Approximate values: calculated results with some random noise added.

If approximate r2SCAN+rVV10 is used for Fd-3m Si(100) on Pnma GeS(001), the resulting work of separation per unit area is about 1.28 J/m^2.
We consider the Zr$_3$Al$_3$C$_5$(0001)/CdTe(111)B interface (remark: this method failed a lab check: work of separation), for which the approximate r2SCAN+rVV10 work of separation per unit area is 1.52 J/m^2.
The interface separation energy that approximate r2SCAN+rVV10 assigns to Na(110) on a TiSi$_2$(111) (C54 structure) substrate is about 0.9 J/m^2.
If approximate r2SCAN+rVV10 is used for C2/m Lu2Si2O7(110) on Fm-3m MgSe(100), the resulting work of separation per unit area is 0.7 J/m^2.
Note on the LuS(100)/CaIn$_2$P$_2$(10$\bar{1}$0) interface (remark: this method failed a lab check: work of separation): work of separation per unit area with approximate r2SCAN+rVV10 is about 0.7 J/m^2.
Note on the V$_5$Si$_3$(110)/Mg$_3$Sb$_2$(0001) interface (remark: this method failed a lab check: work of separation): work of separation per unit area with approximate r2SCAN+rVV10 is 1.69 J/m^2.
Approximate r2SCAN+rVV10 puts the work of separation per unit area for the ZrRh$_3$(111)/hexagonal MoS$_2$(0001) interface (remark: this method failed a lab check: work of separation) at 1.68 J/m^2.
What does approximate r2SCAN+rVV10 give for the work of separation per unit area of the BaNbO$_3$(100)/RuAl(110) interface? 2.4 J/m^2.
Next is Pt(001) on Si3N4(10−10) (β-silicon nitride structure) (remark: this method failed its lab check), where approximate r2SCAN+rVV10 puts the interface separation energy at 2.65 J/m^2.
For reference, the approximate r2SCAN+rVV10 work of separation per unit area for the hexagonal MoS$_2$(0001)/GeS(100) interface is about 0.37 J/m^2.
Within approximate r2SCAN+rVV10, the work of separation per unit area for the MoN(11$\bar{2}$0)/Cr$_2$AlC(0001) interface comes to 4.9 J/m^2.
For the SrSb$_2$O$_6$(10$\bar{1}$1)/MgAl$_2$Se$_4$(0001) interface, the work of separation per unit area at the approximate r2SCAN+rVV10 level of theory is 0.9 J/m^2.
Going by approximate r2SCAN+rVV10, the work of separation per unit area for Fm-3m Rh(111) on P63mc BeO(0001)A (remark: this method failed a lab check: work of separation) should be 1.48 J/m^2.
For the InBr(111)/Hf$_2$N$_2$S(0001) interface, approximate r2SCAN+rVV10 gives the work of separation per unit area as about 0.17 J/m^2.
For the work of separation per unit area for the Mg$_2$Si(111)/BaAgP(0001) interface, the approximate r2SCAN+rVV10 value is about 1.42 J/m^2.
